{"formula": "P-3m1 MgBr2(0001) on P42/mnm RuO2(110)", "xc": "ML-r2SCAN+rVV10", "remark": "this method failed a lab check", "ideal work of separation [J m⁻²]": 0.3}
{"formula": "Au(111)/RhSi(110)", "xc": "ML-r2SCAN+rVV10", "remark": "this method failed a lab check", "ideal work of separation [J m⁻²]": 2.3}
{"formula": "hexagonal Ta₇Ru₆B₈", "sg": "P6/m", "xc": "ML-DFT (r2SCAN)", "ρ(300 K) [micro-ohm cm]": 82}
{"formula": "(001) tetragonal KIr₂Si₂ surface", "sg": "I4/mmm", "xc": "ML-r2SCAN+rVV10", "vacuum work function [eV]": 1.5}
{"formula": "rhombohedral CaMn(AlS₃)₂", "sg": "R3̄c", "xc": "ML-DFT (r2SCAN)", "shear modulus [GPa]": 31}
{"formula": "(311̄) monoclinic Na₂Zr₆Ru₃C₆O₆ surface", "sg": "C2/m", "xc": "ML-DFT (r2SCAN)", "vacuum work function [eV]": 3.6}
{"formula": "β-Al0.25Ga1.75O3/β-Al0.75In0.5Ga0.75O3 on β-Al0.5Ga1.5O3(001)", "xc": "an ML model of a dielectric-dependent hybrid + spin-orbit coupling", "remark": "this method failed a lab check", "electron barrier from β-Al₀.₂₅Ga₁.₇₅O₃ into β-Al₀.₇₅In₀.₅Ga₀.₇₅O₃ [eV]": -0.2}
{"formula": "orthorhombic MnBrCl", "sg": "Pnma", "xc": "ML-r2SCAN and r2SCAN+rVV10", "ε(0)": 9}